Neural-network predictions for known or invented materials (not simulated directly)

## a-SiO2/a-HfO2 interface with Ac–Nb oxide interlayer (cation ratio 75:25)
ML-r2SCAN results
remark: a learned potential made the glass; this method failed a lab check; the HfO2 is largely crystalline
Vth change: -0.502 V

## a-SiO2/a-HfO2 interface with Be–V oxide interlayer (cation ratio 50:50)
ML-r2SCAN results
remark: a learned potential made the glass; this method failed a lab check; the HfO2 is largely crystalline
Vth change: -0.007 V

## a-SiO2/a-HfO2 interface with Ce–Ge oxide interlayer (cation ratio 75:25)
ML-r2SCAN results
remark: a learned potential made the glass; this method failed a lab check; the HfO2 is largely crystalline
Vth change: -0.467 V

## amorphous SiO2/HfO2 with an oxide layer of 50% Dy and 50% Li
ML-r2SCAN results
remark: a learned potential made the glass; this method failed a lab check; the HfO2 is largely crystalline
Vth change: -0.677 V

## a-SiO2/a-HfO2 interface with Be–U oxide interlayer (cation ratio 75:25)
ML-r2SCAN results
remark: a learned potential made the glass; this method failed a lab check; the HfO2 is largely crystalline
Vth change: 0.041 V

## a-SiO2/a-HfO2 interface with Lu–Bi oxide interlayer (cation ratio 75:25)
ML-r2SCAN results
remark: a learned potential made the glass; this method failed a lab check; the HfO2 is largely crystalline
Vth change: -0.414 V

## a-SiO2/a-HfO2 interface with Th–Sc oxide interlayer (cation ratio 75:25)
ML-r2SCAN results
remark: a learned potential made the glass; this method failed a lab check; the HfO2 is largely crystalline
Vth change: -0.336 V

## a-SiO2/a-HfO2 interface with Ge–Y oxide interlayer (cation ratio 50:50)
ML-r2SCAN results
remark: a learned potential made the glass; this method failed a lab check; the HfO2 is largely crystalline
Vth change: -0.190 V

## a-SiO2/a-HfO2 interface with Pa–Si oxide interlayer (cation ratio 75:25)
ML-r2SCAN results
remark: a learned potential made the glass; this method failed a lab check; the HfO2 is largely crystalline
Vth change: -0.221 V

## a-SiO2/a-HfO2 interface with Sn–Na oxide interlayer (cation ratio 75:25)
ML-r2SCAN results
remark: a learned potential made the glass; this method failed a lab check; the HfO2 is largely crystalline
Vth change: -0.449 V

## a-SiO2/a-HfO2 interface with Al–Tc oxide interlayer (cation ratio 75:25)
ML-r2SCAN results
remark: a learned potential made the glass; this method failed a lab check; the HfO2 is largely crystalline
Vth change: 0.041 V

## (Ra,V)Ox-inserted amorphous SiO2/HfO2 at a cation dose of 10.9×10¹⁴ cm⁻² (50% Ra, 50% V)
ML-r2SCAN results
remark: a learned potential made the glass; this method failed a lab check; the HfO2 is largely crystalline
Vth change: -0.764 V